Machine-learning estimates, not calculations

formula; theory; remark; interfacial work of separation [J/m²]
monoclinic TaAs2(10-1) grown on cubic PdGa(100); surrogate r²SCAN+rVV10; -; 1.47
cubic LaRu2(100) grown on tetragonal HfO2(100); surrogate r²SCAN+rVV10; this method failed a lab check: work of separation; 1.87
Cmcm Zr3AlN(010) on Pbam Ca2SnO4(010); surrogate r²SCAN+rVV10; this method failed a lab check: work of separation; 4.5
P4/nmm ZrSiSe(001) on I4/mcm CuAl2(110); surrogate r²SCAN+rVV10; -; 0.6
hexagonal Be(0001) grown on cubic YbHg(100); surrogate r²SCAN+rVV10; -; 2.58
tetragonal SrNb4O6(001) grown on cubic MgRh2O4(100); surrogate r²SCAN+rVV10; this method failed a lab check: work of separation; 3.3
Pm-3m LaPd3(111) on Pm-3m YAg(110); surrogate r²SCAN+rVV10; -; 2.59
hexagonal C(0001) grown on tetragonal Ca4As2O(101); surrogate r²SCAN+rVV10; this method failed a lab check: work of separation; 0.42
cubic YP(100) grown on cubic Ar(110); surrogate r²SCAN+rVV10; this method failed a lab check: work of separation; 0.13
hexagonal NbB2(0001) grown on orthorhombic CuTe(001); surrogate r²SCAN+rVV10; -; 2.2
cubic Cu(100) grown on tetragonal NbRu(101); surrogate r²SCAN+rVV10; -; 4.01
cubic TiRe(100) grown on monoclinic Ga2S3(010); surrogate r²SCAN+rVV10; this method failed a lab check: work of separation; 2.48
cubic Ta(100) grown on cubic RbBr(110); surrogate r²SCAN+rVV10; this method failed a lab check: work of separation; 0.54
rhombohedral Fe2O3(0001) grown on hexagonal CdS(0001)A; surrogate r²SCAN+rVV10; -; 1.1
cubic VIr3(110) grown on orthorhombic MgSiN2(010); surrogate r²SCAN+rVV10; this method failed a lab check: work of separation; 2.57
cubic Fe(110) grown on orthorhombic Nb2C(201); surrogate r²SCAN+rVV10; -; 4.32
hexagonal SrPd5(10-10) grown on cubic ZnSe(100); surrogate r²SCAN+rVV10; this method failed a lab check: work of separation; 1.66
I4/mmm TiAl3(001) on Pnma Cr3C(001); surrogate r²SCAN+rVV10; -; 4.83
cubic Co2FeSi(111) grown on cubic Ge(111); surrogate r²SCAN+rVV10; this method failed a lab check: work of separation; 3.34
cubic NiSi2(111) grown on trigonal CuScS2(11-20); surrogate r²SCAN+rVV10; this method failed a lab check: work of separation; 1.07
cubic LuS(100) grown on rhombohedral BaSiF6(11-20); surrogate r²SCAN+rVV10; this method failed a lab check: work of separation; 0.58
Cu2O(111) covered by V(110); surrogate r²SCAN+rVV10; this method failed a lab check: a work of adhesion's change between two substrates; 4.11
cubic ErMg(110) grown on orthorhombic TcP3(100); surrogate r²SCAN+rVV10; this method failed a lab check: work of separation; 3.17
trigonal GaPO4(0001) grown on SiO2(101) (I-42d); surrogate r²SCAN+rVV10; -; 2.96
P4/mmm TiAl(001) on Cmc21 Sr2Nb2O7(010); surrogate r²SCAN+rVV10; this method failed a lab check: work of separation; 2.47
P63/mmc NiAs(10-10) on Cmm2 V2MoO8(010); surrogate r²SCAN+rVV10; this method failed a lab check: work of separation; 0.82
Fm-3m Al(111) on Pm-3n W(100); surrogate r²SCAN+rVV10; -; 4.36
I4/mcm Ta5Si3(110) on C2/m TaTe2(20-1); surrogate r²SCAN+rVV10; -; 1.85
hexagonal WC(10-10) grown on cubic PbTe(100); surrogate r²SCAN+rVV10; this method failed a lab check: work of separation; 0.9
cubic HfMo2(100) grown on orthorhombic K2Se3(010); surrogate r²SCAN+rVV10; this method failed a lab check: work of separation; 3.35
SnO2(101) covered by Tl(0001); surrogate r²SCAN+rVV10; this method failed a lab check: a work of adhesion's change between two substrates; 1.13
Pnma SrZnO2(001) on P4/nmm BiOCl(001); surrogate r²SCAN+rVV10; -; 0.47